ML estimates for possibly hypothetical materials (not simulated directly):

With ML-r2SCAN+rVV10, we obtain for a (404̄1) slab of AuBa₃I₅ (space group P6̄m2) a surface energy γ of 0.33 J/m^2.
With ML-DFT-r2SCAN, we obtain for La4SnAg3 (space group I4/mmm) a bulk resistivity at room temperature of 97 micro-ohm cm.
With ML-r2SCAN+rVV10, we obtain for C6H8Ag5N3O11S2 (space group C2/m) an effective mass of electrons of 3.4 mₑ.
With ML-DFT-r2SCAN, we obtain for the Mo host with Re solute at T = 900 K a grain boundary segregation free energy of -0.27 eV.
With ML-r2SCAN+rVV10, we obtain for BaMgS₄Sn₂ (space group R3̄m) (remark: without LO-TO splitting) a highest phonon wavenumber at q = 0 (without LO–TO splitting) of 295 cm⁻¹.
With ML-DFT-r2SCAN, we obtain for C₂₀Cd₅Mo₁₀Ni₂Sr₃ (space group P3̄m1) a predicted energy band gap of 0.00 eV.
With ML-r2SCAN+rVV10, we obtain for O₂Rb₂ (space group Immm) an effective mass of electrons of 0.68 mₑ.
Calculations on a (111) slab of AuSSe₂Sr₄ (space group P2/m) with ML-r2SCAN+rVV10 yield a vacuum work function of 2.42 eV.
With ML-r2SCAN+rVV10, we obtain for Ba2Ta3Ag4Bi2Sb3 (space group P1) a Drude plasma frequency of 1.93 eV.
With ML-DFT-r2SCAN, we obtain for Te and Pd on each other's sites in Pd3Te (space group I-4) (charge: 0) an antisite pair formation energy (nearby sites) of 2.20 eV.
Calculations on the junction between AlGaN (Al fraction 0.25) and ZnO on a (101̄0) ZnO substrate with ML-HSE06+SOC (remark: this method failed a lab check) yield a CBO (ZnO − Al₀.₂₅Ga₀.₇₅N) of -0.55 eV.
With ML-r2SCAN on a learned potential's paths, we obtain for Sr migration by the vacancy mechanism in SrCuO2 (space group P4/mmm) (charge: 2, path: the easiest) a diffusion barrier of 2.18 eV.
With ML-DFT-r2SCAN, we obtain for neutral V_N in Al₄C₂N₂Sr (space group P4₂/m) (N-rich conditions) a formation energy of 4.74 eV.
Calculations on AgCoF5 (space group Pnnm) with ML-DFT-HSE06 yield a high-frequency dielectric constant ε_∞ of 3.11.
With ML-DFT-r2SCAN, we obtain for Cu₄Sn₃ (space group R3̄m) a Drude plasma frequency of 7.44 eV.
Calculations on neutral V_Tc in ordered Ba₀.₂₅Sr₀.₇₅TcO₃ (space group I4mm) (Tc-rich conditions) with ML-DFT-r2SCAN yield a formation energy of 3.46 eV.